Crystal  Functional  Remark  Ev(first layer) - Ev(second layer) [eV]
SrSnO3/KTaO3 heterostructure, pseudomorphic on La0.5Bi0.5LuO3(001)  an ML model of a dielectric-dependent hybrid+SOC  this method failed a lab check  -0.53
AgTaO3/BiGaO3 on BaSn0.25Ge0.75O3(001)  an ML model of a dielectric-dependent hybrid+SOC  this method failed a lab check  -0.33
β-Al0.5In0.25Ga1.25O3/β-Al1.25In0.25Ga0.5O3 heterostructure, pseudomorphic on β-Al0.75In0.25GaO3(−201)  an ML model of a dielectric-dependent hybrid+SOC  this method failed a lab check  0.29
SrSnO3/Sr0.5Pb0.5Sn0.75Ti0.25O3 heterostructure, pseudomorphic on Ba0.5Pb0.5Hf0.25Sn0.75O3(001)  an ML model of a dielectric-dependent hybrid+SOC  this method failed a lab check  -1.12
BaxSr1−xTiO3 (x = 0.5)/SrZrxHf1−xO3 (x = 0.25) heterostructure, pseudomorphic on Sr0.5Pb0.5Hf0.25Sn0.75O3(001)  an ML model of a dielectric-dependent hybrid+SOC  this method failed a lab check  0.93
SrSn0.25Ti0.75O3/Sr0.5Ca0.5Hf0.5Sn0.5O3 on KTaO3(001)  an ML model of a dielectric-dependent hybrid+SOC  this method failed a lab check  0.76
YInO3/KxAg1−xTaO3 (x = 0.5) heterostructure, pseudomorphic on KTaO3(001)  an ML model of a dielectric-dependent hybrid+SOC  this method failed a lab check  -0.10
β-(AlxGa1−x)2O3 (x = 0.25)/β-AlxIn1−xGaO3 (x = 0.75) heterostructure, pseudomorphic on β-In0.25Ga1.75O3(001)  an ML model of a dielectric-dependent hybrid+SOC  this method failed a lab check  0.09
BaHf0.5Ge0.5O3/LaSc0.5Lu0.5O3 on Ba0.5Pb0.5Sn0.5Ti0.5O3(001)  an ML model of a dielectric-dependent hybrid+SOC  this method failed a lab check  -0.64
LaxY1−xScO3 (x = 0.5)/BaTiO3 heterostructure, pseudomorphic on YInO3(001)  an ML model of a dielectric-dependent hybrid+SOC  this method failed a lab check  -0.34
β-In0.25Ga1.75O3/β-Al0.25In0.25Ga1.5O3 on β-AlGaO3(010)  an ML model of a dielectric-dependent hybrid+SOC  this method failed a lab check  -0.03
β-Al0.5In0.25Ga1.25O3/β-Al1.5In0.25Ga0.25O3 on β-Al0.5In0.25Ga1.25O3(−201)  an ML model of a dielectric-dependent hybrid+SOC  this method failed a lab check  0.36